Estimates for ideal, clean interfaces

P63/mmc Ti2GaC(0001) on P-62m SrP(10-10)
functional: ML-r2SCAN+rVV10
remark: this method failed a lab check: work of separation
work per unit area to separate the interface into two free surfaces: 2.6 J m⁻²

orthorhombic SnS(100) grown on paraelectric BaAl2O4(0001)
functional: ML-r2SCAN+rVV10
work per unit area to separate the interface into two free surfaces: 0.6 J m⁻²

tetragonal TaP(101) grown on rhombohedral Bi(0001)
functional: ML-r2SCAN+rVV10
work per unit area to separate the interface into two free surfaces: 1 J m⁻²

orthorhombic antiperovskite Sr3SiO(010) grown on rock-salt TbN(100)
functional: ML-r2SCAN+rVV10
work per unit area to separate the interface into two free surfaces: 0.9 J m⁻²

cubic LaS(100) grown on rock-salt NdSb(100)
functional: ML-r2SCAN+rVV10
work per unit area to separate the interface into two free surfaces: 0.8 J m⁻²

Fd-3m Ge(111) on Fm-3m CaO(100)
functional: ML-r2SCAN+rVV10
work per unit area to separate the interface into two free surfaces: 0.8 J m⁻²

pyrite-type CuS2(100) grown on orthorhombic SrRuO3(010)
functional: ML-r2SCAN+rVV10
work per unit area to separate the interface into two free surfaces: 1.6 J m⁻²

TaN(10-11) (P-62m) grown on cubic LaRu2(100)
functional: ML-r2SCAN+rVV10
work per unit area to separate the interface into two free surfaces: 3.4 J m⁻²

Pm-3m KZnF3(100) on Fd-3m MgAl2O4(100)
functional: ML-r2SCAN+rVV10
work per unit area to separate the interface into two free surfaces: 2.1 J m⁻²

tetragonal SrGa4(112) grown on cubic PbTiO3(100)
functional: ML-r2SCAN+rVV10
remark: this method failed a lab check: work of separation
work per unit area to separate the interface into two free surfaces: 1 J m⁻²

anti-ThCr2Si2-type Gd2BiO2(103) grown on fluorite CaF2(110)
functional: ML-r2SCAN+rVV10
remark: this method failed a lab check: work of separation
work per unit area to separate the interface into two free surfaces: 0.9 J m⁻²

tetragonal K2HgO2(001) grown on tetragonal ZnSnP2(100)
functional: ML-r2SCAN+rVV10
work per unit area to separate the interface into two free surfaces: 0.6 J m⁻²

cubic TaN(100) grown on monoclinic CuNbO3(110)
functional: ML-r2SCAN+rVV10
remark: this method failed a lab check: work of separation
work per unit area to separate the interface into two free surfaces: 1.6 J m⁻²

P-3m1 Ta2C(0001) on P-3m1 CaZn2P2(0001)
functional: ML-r2SCAN+rVV10
remark: this method failed a lab check: work of separation
work per unit area to separate the interface into two free surfaces: 2.6 J m⁻²

monoclinic As2Se3(010) grown on cubic TiNiSn(110)
functional: ML-r2SCAN+rVV10
work per unit area to separate the interface into two free surfaces: 1.7 J m⁻²

tetragonal TaAs(103) grown on hexagonal MgB2(10-11)
functional: ML-r2SCAN+rVV10
work per unit area to separate the interface into two free surfaces: 1.8 J m⁻²

Pt3Sn(111) on Si-ended W5Si3(110) (W5Si3 structure)
functional: ML-r2SCAN+rVV10
remark: this method has passed no lab check, and failed one on pairs that react
reversible work per unit area to separate the interface into two free surfaces: 2.9 J m⁻²

L10 MnPt(001) grown on fcc Au(110)
functional: ML-r2SCAN+rVV10
work per unit area to separate the interface into two free surfaces: 3.4 J m⁻²

L12 NbIr3(100) grown on β-KBiS2(11-20)
functional: ML-r2SCAN+rVV10
remark: this method failed a lab check: work of separation
work per unit area to separate the interface into two free surfaces: 2.3 J m⁻²

hexagonal Hf3Al3C5(0001) grown on hcp Tl(10-11)
functional: ML-r2SCAN+rVV10
work per unit area to separate the interface into two free surfaces: 1.6 J m⁻²

Im-3m K(110) on P63/mmc Nb2AlC(0001)
functional: ML-r2SCAN+rVV10
work per unit area to separate the interface into two free surfaces: 1 J m⁻²

cubic TmAu(110) grown on β′-TaRu(110)
functional: ML-r2SCAN+rVV10
work per unit area to separate the interface into two free surfaces: 3.4 J m⁻²

orthorhombic Y3Ge5(001) grown on orthorhombic PdSe2(001)
functional: ML-r2SCAN+rVV10
remark: this method failed a lab check: work of separation
work per unit area to separate the interface into two free surfaces: 0.9 J m⁻²

P63/mmc Pt2B(0001) on Cmcm CaAg(001)
functional: ML-r2SCAN+rVV10
work per unit area to separate the interface into two free surfaces: 2.9 J m⁻²